Estimated by a model fitted to DFT

Compound	Theory	W_sep [J m⁻²]
I-42d AgInSe2(110) on Pn-3m Cu2O(110)	estimated r2SCAN+rVV10	1.16